Estimates, from a fitted model

For each compound: ML-estimated refractive index; ML-estimated melting point [K]; ML-estimated volume per atom V₀ [Å³]
Na2CuBr4H4O2 = 1.74, 532, 17.47
tetragonal PdBaO3 (space group P4mm) = 2.39, 1547, 14.49
Ca0.245Mg0.105Sr0.33Ba0.32F2 = 1.46, 1347, 15.39
Ag6K2SAs2O12 = 1.83, 999, 14.89
Cr2V3Ca2F25 = 1.51, 673, 14.04
Ag0.9Na0.1F = 1.80, 753, 14.92
KTa3S2O12 = 1.90, 1323, 14.58
Ti3Pd4F20 = 1.67, 847, 13.60
Sr0.33Ba0.24Ca0.35Zn0.08F2 = 1.46, 1349, 15.33
GeS0.08Se0.92 = 3.92, 848, 22.8
Be2NCl = 1.90, 1545, 11.83
Mg0.58Zn0.42O = 1.86, 2137, 9.65
NiCaSrF6 = 1.44, 1434, 13.57
CaAu2S4 = 2.87, 1026, 21.6
MgP2Cl8 = 1.76, 339, 26.9
RbMg0.3Ni0.7Cl3 = 1.69, 931, 24.7